formula & symmetry & system & theory & remark & defect's formation energy in mid-gap, under the growth that favours it [eV] \\
\hline
PbSnTe$_{2}$ & P4/mmm, No. 123 & hydrogen interstitial & an ML model of the study of a defect (r²SCAN+rVV10, against HSE06's band edges) & further charges may be stable & 1.6 \\